Neural-network predictions for known or invented materials:

Q: What does ML-r²SCAN + SOC give for cubic Ga7InLa8O24 (Pm-3m, #221)?
A: The conduction spin splitting coefficient α is 0.0000 eV Å.

Task: estimate the ML-r2SCAN result for tetragonal Ir12Sn5 (I4/m, #87).
Answer: absorption of a small sphere in water (400 to 700 nm) 10.5 μm²/μm³